Output of a DFT surrogate for possibly hypothetical materials:

an ML model of a dielectric-dependent hybrid+SOC gives the BaZrO3/LaInO3 heterojunction grown on KTaO3(001) (remark: this method failed a lab check) a valence band discontinuity ΔEv (positive if higher in BaZrO3) of -0.52 eV.
an ML model of a dielectric-dependent hybrid+SOC predicts that KTa0.5Nb0.5O3/SrZr0.5Sn0.5O3 on KTaO3(001) (remark: this method failed a lab check) has a valence band discontinuity ΔEv (positive if higher in KTa0.5Nb0.5O3) of 0.56 eV.
an ML model of a dielectric-dependent hybrid+SOC gives the β-Al0.75In0.5Ga0.75O3/β-AlIn0.5Ga0.5O3 heterojunction grown on β-Al0.25Ga1.75O3(010) (remark: this method failed a lab check) a valence band discontinuity ΔEv (positive if higher in β-Al0.75In0.5Ga0.75O3) of 0.09 eV.
an ML model of a dielectric-dependent hybrid+SOC gives the NaNbO3/PbTi0.75Ge0.25O3 heterojunction grown on SrHf0.25Ti0.75O3(001) (remark: this method failed a lab check) a valence band discontinuity ΔEv (positive if higher in NaNbO3) of -1.06 eV.
an ML model of a dielectric-dependent hybrid+SOC predicts that β-Ga2O3/β-Al0.25Ga1.75O3 on β-Al0.75In0.5Ga0.75O3(−201) (remark: this method failed a lab check) has a valence band discontinuity ΔEv (positive if higher in β-Ga2O3) of 0.01 eV.
an ML model of a dielectric-dependent hybrid+SOC predicts that the SrSn0.25Ti0.75O3/K0.5Na0.5NbO3 heterojunction grown on CaZr0.75Ti0.25O3(001) (remark: this method failed a lab check) has a valence band discontinuity ΔEv (positive if higher in SrSn0.25Ti0.75O3) of -0.12 eV.
an ML model of a dielectric-dependent hybrid+SOC gives the CaZr0.5Ge0.5O3/BaHf0.5Sn0.5O3 heterojunction grown on KTaO3(001) (remark: this method failed a lab check) a valence band discontinuity ΔEv (positive if higher in CaZr0.5Ge0.5O3) of 0.05 eV.
an ML model of a dielectric-dependent hybrid+SOC gives the La0.5Y0.5Al0.25Sc0.75O3/KTa0.75Nb0.25O3 heterojunction grown on K0.5Na0.5TaO3(001) (remark: this method failed a lab check) a valence band discontinuity ΔEv (positive if higher in La0.5Y0.5Al0.25Sc0.75O3) of 0.06 eV.
an ML model of a dielectric-dependent hybrid+SOC gives the Sr0.5Pb0.5HfO3/Y0.5Bi0.5Sc0.25In0.75O3 heterojunction grown on SrTiO3(001) (remark: this method failed a lab check) a valence band discontinuity ΔEv (positive if higher in Sr0.5Pb0.5HfO3) of -0.09 eV.
an ML model of a dielectric-dependent hybrid+SOC predicts that the β-Al0.5Ga1.5O3/β-Al0.5In0.25Ga1.25O3 heterojunction grown on β-Al0.25Ga1.75O3(010) (remark: this method failed a lab check) has a valence band discontinuity ΔEv (positive if higher in β-Al0.5Ga1.5O3) of -0.04 eV.
an ML model of a dielectric-dependent hybrid+SOC predicts that the β-AlIn0.25Ga0.75O3/β-Al0.25In0.25Ga1.5O3 heterojunction grown on β-Al0.5In0.25Ga1.25O3(−201) (remark: this method failed a lab check) has a valence band discontinuity ΔEv (positive if higher in β-AlIn0.25Ga0.75O3) of -0.17 eV.
an ML model of a dielectric-dependent hybrid+SOC predicts that β-Ga2O3/β-Al0.5In0.5GaO3 on β-AlGaO3(010) (remark: this method failed a lab check) has a valence band discontinuity ΔEv (positive if higher in β-Ga2O3) of -0.29 eV.